formula & space group & system & functional & conduction-band effective mass [m₀] \\
\hline
AgCuPtS2 & Cmc21, No. 36 & - & ML-r2SCAN+rVV10 & 0.40 \\
Li2Sr4SbAsO2 & P4/mmm, No. 123 & carriers: both & ML-HSE06 with spin-orbit coupling where it matters, over all directions & 0.263 \\
K3PuSi2O7 & Cmcm & - & ML-r2SCAN+U & 2.8 \\
Ba5Mg5Mn6O22 & Pnna, No. 52 & - & ML-r²SCAN & 8.9 \\
Eu(BH4)3 & Fm-3c, No. 226 & - & ML-r²SCAN & 14.0 \\
Ba2Sr6AlIn3O16 & P-1, No. 2 & - & ML-r2SCAN+rVV10 & 0.89 \\
cubic spinel NiRh2O4 & - & - & ML-r²SCAN & 0.99 \\
Rb2FrZn2H7 & I4/mmm, No. 139 & - & ML-r²SCAN & 0.54 \\